Surrogate-model predictions

According to estimated r2SCAN+rVV10, Co2MnSi (111) (Fm-3m) grown on Cu3Sn (001) (Pmmn) has a work of separation of 3.2 J/m².
According to estimated r2SCAN+rVV10, NiSi (111) (Pnma) grown on TaB2 (10-12) (P6/mmm) has a work of separation of 4 J/m².
According to estimated r2SCAN+rVV10, Pd4Se (100) (P-42_1c) grown on Ir (110) (Fm-3m) has a work of separation of 4.2 J/m².
At the estimated r2SCAN+rVV10 level, Fm-3m KH(110) on I-4 ZnIn2Se4(001) shows a work of separation of 1.3 J/m².
According to estimated r2SCAN+rVV10, the Rh (001)/Sn-terminated Zr2SnC (0001) (211 MAX structure) interface (remark: this method has passed no lab check, and failed one on pairs that react) has a work of separation of 4 J/m².
According to estimated r2SCAN+rVV10, Fm-3m Cu(100) on P-3m1 ZrS2(0001) (remark: this method failed a lab check: work of separation) has a work of separation of 1.2 J/m².
According to estimated r2SCAN+rVV10, Ti2O (0001) (P-3m1) grown on Ra (110) (Im-3m) has a work of separation of 1.7 J/m².
According to estimated r2SCAN+rVV10, I4/mcm Ta2Ni(101) on Fm-3m Ir(100) has a work of separation of 6.2 J/m².
According to estimated r2SCAN+rVV10, Nb2AlC (0001) (P6_3/mmc) grown on ZrN (100) (Fm-3m) has a work of separation of 2.7 J/m².
According to estimated r2SCAN+rVV10, Re(0001) on LiAlO2(100) (γ-LiAlO2 structure) (remark: this method failed a lab check: a work of adhesion's change between two substrates) has a work of separation of 0.7 J/m².
According to estimated r2SCAN+rVV10, Nb (110) (Im-3m) grown on Ag2O3 (110) (Fdd2) (remark: this method failed a lab check: work of separation) has a work of separation of 7.5 J/m².
According to estimated r2SCAN+rVV10, Fddd TiSi2(001) on Fm-3m ZrO2(111) (remark: this method failed a lab check: work of separation) has a work of separation of 1.4 J/m².
At the estimated r2SCAN+rVV10 level, LaMg2 (111) (Fd-3m) grown on GaGeTe (0001) (R-3m) (remark: this method failed a lab check: work of separation) shows a work of separation of 1 J/m².
According to estimated r2SCAN+rVV10, the Ca (001)/MoN (10−10) (δ-MoN structure) interface (remark: this method has passed no lab check, and failed one on pairs that react) has a work of separation of 2.2 J/m².
According to estimated r2SCAN+rVV10, LiCl (100) (Fm-3m) grown on ThSe2 (101) (Pnma) has a work of separation of 0.1 J/m².
At the estimated r2SCAN+rVV10 level, Cs2O (0001) (R-3m) grown on KLaTe2 (0001) (R-3m) shows a work of separation of 0.2 J/m².
According to estimated r2SCAN+rVV10, Zr5Al3C (0001) (P6_3/mcm) grown on ZnSe (111)B (F-43m) (remark: this method failed a lab check: work of separation) has a work of separation of 2.1 J/m².
According to estimated r2SCAN+rVV10, P63/mmc Ti2GaC(0001) on Immm Na2PtO2(011) (remark: this method failed a lab check: work of separation) has a work of separation of 2.4 J/m².
At the estimated r2SCAN+rVV10 level, the Sb (0001)/AlF3 (01−12) (rhombohedral trifluoride structure) interface (remark: this method failed a lab check: a work of adhesion's change between two substrates) shows a work of separation of 0.2 J/m².
At the estimated r2SCAN+rVV10 level, La(111) on Al2O3(0001) (corundum structure) (remark: this method failed a lab check: a work of adhesion's change between two substrates) shows a work of separation of 1.9 J/m².
At the estimated r2SCAN+rVV10 level, CuTe (001) (Pmmn) grown on CeO2 (111) (Fm-3m) (remark: this method failed a lab check: work of separation) shows a work of separation of 0.3 J/m².
According to estimated r2SCAN+rVV10, Cu (100) (Fm-3m) grown on MgCN2 (01-12) (R-3m) (remark: this method failed a lab check: work of separation) has a work of separation of 0.8 J/m².
According to estimated r2SCAN+rVV10, Ti2AlN (0001) (P6_3/mmc) grown on TbN (100) (Fm-3m) (remark: this method failed a lab check: work of separation) has a work of separation of 3.5 J/m².
According to estimated r2SCAN+rVV10, Fm-3m GdSb(100) on C2/c LuNbO4(110) (remark: this method failed a lab check: work of separation) has a work of separation of 1.2 J/m².